ML-r2SCAN+rVV10 gives LaPO₄(010) covered by Pt(111) (remark: this method failed a lab check) a contact angle of 132 degrees.

ML-r2SCAN+rVV10 with HSE06 band edges gives the F-43m AlAs(100)/I-4 ZnIn₂Se₄(100) heterojunction a conduction offset (film less substrate) of 0.41 eV.